Estimated by a model fitted to DFT

tetragonal Ti5Se4 (110) grown on tetragonal Ta3B2 (111); ML-estimated r2SCAN+rVV10; W_sep: 2.59 J/m²
tetragonal WSi2 (001) grown on orthorhombic V2C (111); ML-estimated r2SCAN+rVV10; W_sep: 4.12 J/m²
CsCl-type NdHg (111) grown on rhombohedral NiBr2 (0001); ML-estimated r2SCAN+rVV10 (remark: this method failed a lab check: work of separation); W_sep: 0.91 J/m²
SrHfO3 (001) (orthorhombic perovskite structure) covered by Be (0001); ML-estimated r2SCAN+rVV10 (remark: this method failed a lab check: a work of adhesion's change between two substrates); W_sep: 1.41 J/m²
Cmcm HfGe2(010) on I41/a BaMoO4(112); ML-estimated r2SCAN+rVV10 (remark: this method failed a lab check: work of separation); W_sep: 1.09 J/m²
orthorhombic Cu3Ge (001) grown on body-centered tetragonal In (110); ML-estimated r2SCAN+rVV10; W_sep: 1.68 J/m²
Pnma ScAlO3(110) on Fm-3m Na2Te(111); ML-estimated r2SCAN+rVV10; W_sep: 1.01 J/m²
cubic RuAl (110) grown on tetragonal XeF2 (101); ML-estimated r2SCAN+rVV10 (remark: this method failed a lab check: work of separation); W_sep: 2.75 J/m²